Properties predicted by machine learning for real and hypothetical materials

Within ML-r2SCAN+rVV10 with HSE06 band edges, Co on C's site in C2H6BF4N5 (P-1) (in the growth that favours it most) (remark: further charges may be stable) is found to have a defect formation energy E^f for a mid-gap Fermi level of 2.86 eV. Within ML-r2SCAN+rVV10 with HSE06 band edges, the Mo(110)–single-layer WSSe (Se side down) interface (remark: this method failed a lab check) is found to have a barrier height Φ_Bn of 0.89 eV.